# Neural-network predictions (not simulated directly)

[ML-r2SCAN+rVV10 with HSE06 band edges] ML SnSe on a VTe2 electrode (remark: this method failed a lab check): Φ_Bn = 1.34 eV
[ML-r2SCAN+rVV10 with HSE06 band edges] ML h-BN on a RuO2(110) electrode (remark: this method failed a lab check): Φ_Bn = 3.92 eV
[ML-r2SCAN+rVV10 with HSE06 band edges] ML MoTe2 on a Rh(111) electrode (remark: this method failed a lab check): Φ_Bn = 0.81 eV
[ML-r2SCAN+rVV10 with HSE06 band edges] ML WS2 on a TaC(100) electrode (remark: this method failed a lab check): Φ_Bn = 0.22 eV
[ML-r2SCAN+rVV10 with HSE06 band edges] ML GeS on an AuIn2(111) electrode (remark: this method failed a lab check): Φ_Bn = 0.87 eV
[ML-r2SCAN+rVV10 with HSE06 band edges] ML MoTe2 on a Mo(111) electrode (remark: this method failed a lab check): Φ_Bn = 0.63 eV
[ML-r2SCAN+rVV10 with HSE06 band edges] ML Bi2Se3 on a Cu(100) electrode (remark: this method failed a lab check): Φ_Bn = -0.80 eV
[ML-r2SCAN+rVV10 with HSE06 band edges] ML PdS2 on a Ni(100) electrode (remark: this method failed a lab check): Φ_Bn = 0.80 eV
[ML-r2SCAN+rVV10 with HSE06 band edges] ML MoSe2 on a CoSi2(111) electrode (remark: this method failed a lab check): Φ_Bn = 1.23 eV
[ML-r2SCAN+rVV10 with HSE06 band edges] ML BiOBr on a NiSi2(110) electrode (remark: this method failed a lab check): Φ_Bn = -0.19 eV
[ML-r2SCAN+rVV10 with HSE06 band edges] monolayer GaSe on Hf(10-10) (remark: this method failed a lab check): Φ_Bn = 1.77 eV
[ML-r2SCAN+rVV10 with HSE06 band edges] ML ZrSe3 on a ZrC(100) electrode (remark: this method failed a lab check): Φ_Bn = 0.40 eV
[ML-r2SCAN+rVV10 with HSE06 band edges] ML PdS2 on a Sb(0001) electrode (remark: this method failed a lab check): Φ_Bn = 0.47 eV
[ML-r2SCAN+rVV10 with HSE06 band edges] ML PtSe2 on a Cd(10-10) electrode (remark: this method failed a lab check): Φ_Bn = 0.68 eV
[ML-r2SCAN+rVV10 with HSE06 band edges] monolayer h-BN on Re(0001) (remark: this method failed a lab check): Φ_Bn = 2.15 eV
[ML-r2SCAN+rVV10 with HSE06 band edges] monolayer Bi2Te3 on IrTe2 (remark: this method failed a lab check): Φ_Bn = -0.25 eV
[ML-r2SCAN+rVV10 with HSE06 band edges] monolayer MoTe2 on Tl(10-10) (remark: this method failed a lab check): Φ_Bn = 0.37 eV
[ML-r2SCAN+rVV10 with HSE06 band edges] ML ZrNCl on a Pd(110) electrode (remark: this method failed a lab check): Φ_Bn = 0.14 eV
[ML-r2SCAN+rVV10 with HSE06 band edges] ML BiOI on a Sb(01-12) electrode (remark: this method failed a lab check): Φ_Bn = -0.31 eV
[ML-r2SCAN+rVV10 with HSE06 band edges] ML InSe on a Td-MoTe2 electrode (remark: this method failed a lab check): Φ_Bn = 0.73 eV
[ML-r2SCAN+rVV10 with HSE06 band edges] ML WSSe (Se side down) on a ZrC(100) electrode (remark: this method failed a lab check): Φ_Bn = 0.66 eV
[ML-r2SCAN+rVV10 with HSE06 band edges] ML SnO on a Pt(110) electrode (remark: this method failed a lab check): Φ_Bn = 2.16 eV
[ML-r2SCAN+rVV10 with HSE06 band edges] ML WSSe (Se side down) on an Ir(111) electrode (remark: this method failed a lab check): Φ_Bn = 1.15 eV
[ML-r2SCAN+rVV10 with HSE06 band edges] ML SnSe on a PdBi2 electrode (remark: this method failed a lab check): Φ_Bn = 0.60 eV
[ML-r2SCAN+rVV10 with HSE06 band edges] ML PtTe2 on a W(110) electrode (remark: this method failed a lab check): Φ_Bn = 1.06 eV
[ML-r2SCAN+rVV10 with HSE06 band edges] ML MoSSe (Se side down) on a Rh(100) electrode (remark: this method failed a lab check): Φ_Bn = 1.04 eV
[ML-r2SCAN+rVV10 with HSE06 band edges] monolayer TiS3 on Au(110) (remark: this method failed a lab check): Φ_Bn = 0.22 eV
[ML-r2SCAN+rVV10 with HSE06 band edges] monolayer PdS2 on Sc(10-10) (remark: this method failed a lab check): Φ_Bn = 1.27 eV
[ML-r2SCAN+rVV10 with HSE06 band edges] ML MoSi2N4 on a Pt3Sn(111) electrode (remark: this method failed a lab check): Φ_Bn = 0.95 eV
[ML-r2SCAN+rVV10 with HSE06 band edges] ML Sb2Te3 on a MoSi2(110) electrode (remark: this method failed a lab check): Φ_Bn = -0.24 eV
[ML-r2SCAN+rVV10 with HSE06 band edges] ML WSSe (S side down) on an Y(10-10) electrode (remark: this method failed a lab check): Φ_Bn = 0.76 eV
[ML-r2SCAN+rVV10 with HSE06 band edges] monolayer SnSe2 on Pd(100) (remark: this method failed a lab check): Φ_Bn = 0.15 eV